Machine-learning estimates for possibly hypothetical materials (not calculations)

monoclinic Al2RhSb (space group P21/c, No. 14) / ML-r2SCAN+rVV10 / D(EF): 0.206 per eV per atom
Sr3Cr4P4 (space group Immm) / ML-r²SCAN / D(EF): 0.334 per eV per atom
ReNbAl (space group Imma) / ML-r²SCAN / D(EF): 0.520 per eV per atom
GdRu2P2 (space group I4/mmm) / ML-r²SCAN / D(EF): 0.350 per eV per atom